# Properties predicted by machine learning for possibly hypothetical materials

the Ge0.9Y0.1O1.95/4H-SiC interface was studied in ML-r²SCAN with hybrid band edges (remark: a learned potential made the glass; this method failed a lab check), where its electron barrier equals 0.02 eV. Within ML-r²SCAN with hybrid band edges, the Zr0.7Ti0.3O2/monolayer WS2 interface (remark: a learned potential made the glass; this method failed a lab check) is found to have an electron barrier of 0.87 eV. the Hf0.9Ba0.1O1.9/monolayer WSe2 interface was studied in ML-r²SCAN with hybrid band edges (remark: a learned potential made the glass; this method failed a lab check), where its electron barrier equals 1.97 eV. the Al0.9Lu0.1O1.5/GaN interface was studied in ML-r²SCAN with hybrid band edges (remark: a learned potential made the glass; this method failed a lab check), where its electron barrier equals 2.45 eV.